# Machine-learning estimates for materials that may not exist (not first-principles results)

Compound & Symmetry & Functional & Remark & Result \\
\hline
amorphous SiO2/HfO2 with an oxide layer of 50% Ca and 50% W & - & ML-r2SCAN & a learned potential made the glass; this method failed a lab check; the HfO2 is largely crystalline & threshold shift -0.493 V \\
RbAg$_4$Cd$_8$ & I4/mmm & ML-r2SCAN & - & estimated band gap 0.00 eV \\
Bi (01-12) contact to 1L phosphorene & - & ML-r2SCAN+rVV10 with HSE06 band edges & this method failed a lab check & electron barrier 0.48 eV \\
K$_3$Zr$_3$Sb$_4$H$_5$Pt$_5$ & I-42d & ML-HSE06 & - & estimated band gap 1.02 eV \\
Hf$_4$MgS$_5$ & P2$_1$/m & ML-r2SCAN & - & shear modulus 63 GPa \\
ordered Li$_{0.8}$Na$_{0.2}$TaO$_3$ & Pmm2 & ML-r2SCANh & - & electronic permittivity 4.31 \\
NiLaSi glass (atomic ratio Ni:La:Si = 39:39:22) & - & ML-r2SCAN & a learned potential made the glass; the modulus is about 15% above a fully relaxed glass's & Young's modulus 54 GPa \\
amorphous Ge–Ti–O (18.3 at.% Ge, 15 at.% Ti and 66.7 at.% O) & - & ML-r2SCAN & a learned potential made the glass & formation energy -2.48 eV/atom \\